Calculated results with some random noise added

Calculations on a tungsten–silicon defect pair (W_Hf–Si_Hf) in monoclinic hafnia with approximate hybrid DFT (HSE06) yield a binding energy (positive if they attract) (Si_Hf(0) + W_Hf(+2) → Si_Hf–W_Hf(+2)) of 0.84 eV.